Machine-learning estimates, not calculations

compound  theory  remark  separation work [J/m2]
P63/mmc Tb(10-10) on P6/mmm LaZn5(0001)  ML-predicted r2SCAN+rVV10  -  2.69
tetragonal Mo2B(101)/hexagonal MoS2(0001) stack  ML-predicted r2SCAN+rVV10  this method failed a lab check: work of separation  1.54
cubic Laves phase ZrW2(100)/cubic Si(111) stack  ML-predicted r2SCAN+rVV10  this method failed a lab check: work of separation  4.54
rhombohedral double perovskite Ba2BiSbO6(10-14)/cubic CoO(100) stack  ML-predicted r2SCAN+rVV10  -  1
orthorhombic SrCaSi(100)/orthorhombic AlGaN2(110) [wurtzite (10-10)] stack  ML-predicted r2SCAN+rVV10  -  1.67
hexagonal MoTe2(0001)/β-Li3Sb(111) stack  ML-predicted r2SCAN+rVV10  -  0.4
P63/mmc Zr(10-11) on P3221 CaIr2P2(0001)  ML-predicted r2SCAN+rVV10  this method failed a lab check: work of separation  3.79
cubic Laves phase ZrW2(100)/cubic RbI(100) stack  ML-predicted r2SCAN+rVV10  this method failed a lab check: work of separation  0.97
cubic Ba3SnO(110)/trigonal Ge2Sb2Te5(0001) stack  ML-predicted r2SCAN+rVV10  this method failed a lab check: work of separation  0.83
Fm-3m Fe3Al(110) on I-42d ZnSnAs2(110)  ML-predicted r2SCAN+rVV10  this method failed a lab check: work of separation  2.12
cubic BP(110)/trirutile-type MgTa2O6(100) stack  ML-predicted r2SCAN+rVV10  -  2.72
trigonal PtSe2(0001)/bct In(110) stack  ML-predicted r2SCAN+rVV10  -  0.55